Estimated by a model fitted to DFT

Crystal	Theory	Remark	Result
Pd2B (101)/calcium hydride (001) interface	estimated r2SCAN+rVV10	this method failed a lab check: work of separation	work of interfacial separation 1.38 J/m²
LaPd3 (110)/gold(I) iodide (001) interface	estimated r2SCAN+rVV10	this method failed a lab check: work of separation	work of interfacial separation 1.01 J/m²
Mo2GaC (0001)/InGaP2 (112) [zincblende (110)] interface	estimated r2SCAN+rVV10	this method failed a lab check: work of separation	work of interfacial separation 3.38 J/m²
Pm-3m Cu3Au(100) on P-1 HfZrO4(001) [baddeleyite (001)]	estimated r2SCAN+rVV10	this method failed a lab check: work of separation	work of interfacial separation 1.47 J/m²
P63/mmc Ta4AlC3(0001) on C2/c CaGa4O7(100)	estimated r2SCAN+rVV10	this method failed a lab check: work of separation	work of interfacial separation 3.17 J/m²
P4132 Ta3Al2C(110) on I-4 Ti3Ge(110)	estimated r2SCAN+rVV10	-	work of interfacial separation 3.39 J/m²
tantalum dioxide (110)/Co2FeAl (100) interface	estimated r2SCAN+rVV10	-	work of interfacial separation 2.14 J/m²
beryllium (0001)/SrNiF6 (11-20) interface	estimated r2SCAN+rVV10	this method failed a lab check: work of separation	work of interfacial separation 2.5 J/m²
ZrMo2 (111)/NbGa3 (001) interface	estimated r2SCAN+rVV10	-	work of interfacial separation 4.43 J/m²
Fd-3m Ge(100) on Fm-3m Mg2Sn(110)	estimated r2SCAN+rVV10	-	work of interfacial separation 1.49 J/m²
Hf2Ge (101)/thallium (10-11) interface	estimated r2SCAN+rVV10	-	work of interfacial separation 1.55 J/m²
pentavanadium trisilicide (101)/iridium oxide (101) interface	estimated r2SCAN+rVV10	-	work of interfacial separation 4.96 J/m²
bismuth triiodide (01-12)/gallium phosphide (110) interface	estimated r2SCAN+rVV10	-	work of interfacial separation 0.33 J/m²
tetragonal yttrium disilicide (001)/molybdenum mononitride (10-10) interface	estimated r2SCAN+rVV10	-	work of interfacial separation 2.88 J/m²
tantalum (110) bonded to nickel germanide (011)	estimated r2SCAN+rVV10	this method has passed no lab check, and failed one on pairs that react	work of separation (WoS) 3.68 J/m²
magnesium (10-10)/BaAg2 (011) interface	estimated r2SCAN+rVV10	-	work of interfacial separation 1.14 J/m²
platinum (111)/germanium (100) interface	estimated r2SCAN+rVV10	this method failed a lab check: work of separation	work of interfacial separation 3.17 J/m²
Fddd BaAu2P4(001) on P-62m CaP(10-10)	estimated r2SCAN+rVV10	-	work of interfacial separation 1.67 J/m²
Pt5Se4 (001)/RbTbSe2 (10-14) interface	estimated r2SCAN+rVV10	this method failed a lab check: work of separation	work of interfacial separation 0.62 J/m²
P63/mmc Co(10-11) on Cmcm BaPd(111)	estimated r2SCAN+rVV10	-	work of interfacial separation 2.05 J/m²
P63mc ZnS(0001)A on P63/mmc TlInS2(0001)	estimated r2SCAN+rVV10	-	work of interfacial separation 0.4 J/m²
P4/nmm LaOF(001) on Fm-3m PbSe(100)	estimated r2SCAN+rVV10	-	work of interfacial separation 0.61 J/m²
RbSmO2 (0001)/cubic boron nitride (110) interface	estimated r2SCAN+rVV10	-	work of interfacial separation 0.43 J/m²
hexagonal cobalt (10-10)/tetragonal yttrium disilicide (101) interface	estimated r2SCAN+rVV10	-	work of interfacial separation 3.6 J/m²